Approximate values from a learned model for known or invented materials (not first-principles results).

Calculations on the (100) surface of Sn5SSe4 in Cm with ML-DFT (r2SCAN) yield a r²SCAN adsorption energy of CO of -0.19 eV.
With ML-DFT (r2SCAN), we obtain for Ag18PdN6Li5O18(-111) in #1 a surface formation energy of 0.51 J m-2.
With ML-r²SCAN+U, we obtain for Ta2NiCa3O9 in #164 a shear modulus of elasticity of 81 GPa.
With ML-DFT (r2SCAN), we obtain for a neutral calcium vacancy (V_Ca) in Zr2CaO5 in #55 (Ca-rich conditions) a formation energy E_f of 9.69 eV.